{"compound": "Ag(111)/GaSe monolayer junction", "method": "ML-r2SCAN+rVV10", "unrelaxed work of separation W_sep [J m⁻²]": 0.5}
{"compound": "CaNb2S4", "space_group": "Pbcm", "system": "(011) surface", "method": "ML-r2SCAN+rVV10", "E_vac − E_VBM [eV]": 4.1}